A fitted model's guesses for materials that may not exist:

We ran ML-r2SCAN+rVV10 with HSE06 band edges on CuZn(110)/single-layer MoSe2 (remark: this method failed a lab check) and found that its E_c − E_F at the interface is 0.58 eV.